Estimated by a model fitted to DFT

diamond-cubic carbon, S interstitial migration, doubly negative / estimated r2SCAN / migration barrier 3.84 eV
4H-silicon carbide, C-vacancy-assisted migration of C-site W, net charge 0 / surrogate r2SCAN / migration barrier 4.75 eV
tetragonal zirconium dioxide, Zr-vacancy-assisted migration of Zr-site Hf, net charge -4 / estimated r2SCAN / migration barrier 3.24 eV
zinc-blende gallium antimonide, Pt interstitial migration, net charge 0 / ML-estimated r2SCAN / migration barrier 0.51 eV
bulk 2H-tungsten disulfide, Sn interstitial migration, net charge 0 / ML-r2SCAN / migration barrier 1.32 eV
ordered zinc-blende InGaAs2, W interstitial migration, triply positive / surrogate r2SCAN / migration barrier 1.27 eV
orthorhombic yttrium fluoride, Sb interstitial migration, singly positive / ML-estimated r2SCAN / migration barrier 0.82 eV
GeO2 (P42/mnm), Fe migration by the vacancy mechanism, rutile, on Ge's site, paired with a vacancy of Ge, charge 0 / ML-r2SCAN / migration barrier 3.16 eV
ordered crystalline IGZO, Mn interstitial migration, net charge 0 / ML-estimated HSE06 / migration barrier 0.41 eV
θ-aluminum oxide, O-vacancy-assisted migration of O-site Se, doubly positive / ML-estimated r2SCAN / migration barrier 2.63 eV
rhombohedral lithium tantalate, Sb interstitial migration, singly positive / ML-predicted r2SCAN / migration barrier 0.9 eV
bulk 2H-tungsten diselenide, Br interstitial migration, singly negative / ML-predicted r2SCAN / migration barrier 1.24 eV
β-gallium(III) oxide, Cr interstitial migration, singly positive / ML-r2SCAN / migration barrier 0.34 eV
zinc-blende boron nitride, I interstitial migration, singly positive / ML-r2SCAN / migration barrier 2.69 eV
CdTe (F-43m), Ge migration by the interstitial mechanism, zinc-blende, charge +4 / ML-predicted HSE06 / migration barrier 1.33 eV
rutile tin dioxide, S interstitial migration, doubly negative / ML-predicted HSE06 / migration barrier 0.53 eV